## V4As3 on Ge(110)
ML-DFT-r2SCAN results
interface energy: 1.1 J/m²

## Na2BaMg(PO4)2 in P-3
ML-DFT-HSE06 results
predicted band gap: 7.2 eV

## Co4NZn2 (100) surface in I41/amd, no. 141
ML-DFT-r2SCAN results
work function: 4.6 eV

## TiZn13 in C2/m, no. 12
ML-DFT-r2SCAN results
shear modulus: 45 GPa

## BiPSr2Zn in P21/m, no. 11, Co-for-Zn substitution (Co_{Zn})
ML-DD-RSH-CAM results
remark: further charges may be stable
transition level above valence band (0/-1): 0.7 eV

## HfN4OTa2 in Cmcm, no. 63, Ni-for-Hf substitution (Ni_{Hf})
an ML model of the study of a defect (r²SCAN, against HSE06's band edges) results
remark: further charges may be stable
defect's formation energy in mid-gap, under the growth that favours it: 4.1 eV

## As3Ba3NbO in Pnma, no. 62
ML-r²SCAN and r²SCAN+rVV10 results
static dielectric constant: 13

## CaLa2O4 (310) surface in I-42d, no. 122
ML-r²SCAN+rVV10 results
ionization energy: 4.5 eV

## CuPd (110)–BN (0001) (layered boron nitride structure) interface
ML-r²SCAN+rVV10 with HSE06 band edges results
electron barrier: 3.3 eV

## CoK9NNi5Pd13 in C2/c, no. 15
ML-r²SCAN+rVV10 results
bulk modulus: 50 GPa

## ML MoTe2 supported on Al (111)
ML-r²SCAN+rVV10 with HSE06 band edges results
remark: this method failed a lab check
electron barrier: 0.5 eV

## FOY in P21/c, no. 14, Mg-for-Y substitution (Mg_{Y})
ML-DFT-HSE06 results
remark: further charges may be stable
transition level above valence band (0/-1): 0.9 eV

## Ga8As7Sb in F-43m
ML-r²SCAN+rVV10 results
shear modulus: 45 GPa

## In3GaO6 in R-3, Sn on In's site
ML-DFT-HSE06 results
remark: further charges may be stable
transition level above valence band (+1/0): 3.0 eV

## Al4Au2Sc in R-3m, no. 166
ML-DFT-r2SCAN results
plasma frequency: 4.7 eV

## amorphous Si–Ta–La–O (21.1 at.% Si, 8.1 at.% Ta, 3.3 at.% La and 67.5 at.% O)
ML-DFT-r2SCAN results
remark: a learned potential made the glass
predicted gap with tail states: 4.1 eV

## Li2Al3In3Si2Sb4 in Pmc21
ML-DFT-r2SCAN results
electronic permittivity by r2SCAN: 14

## BL CrTe
ML-r²SCAN+rVV10 results
remark: this method failed a lab check
work of separation: 0.41 J/m²

## amorphous Al50Hf39Au11 oxide
ML-r²SCAN+rVV10 results
remark: a learned potential made the glass
formation energy: -3.3 eV/atom

## 3C-SiC (110) with a ScAu overlayer
ML-r²SCAN with HSE06 band edges results
remark: this method failed a lab check
electron barrier: 0.6 eV

## Sr6PtN in C2/m, (010) surface
an ML model of the study of adsorption in HSE06 (starting from r²SCAN's structures) results
adsorption energy of CO by HSE06: -1.4 eV

## Al10AsCaMn2N10 in Cm, no. 8
ML-DFT-r2SCAN results
bulk modulus: 158 GPa

## ML TiS3 supported on TaN (100)
ML-r²SCAN+rVV10 with HSE06 band edges results
remark: this method failed a lab check
electron barrier: 0.0 eV

## BaLu2S4 in I-42d, no. 122
ML-r²SCAN+rVV10 results
formation energy: -2.3 eV/atom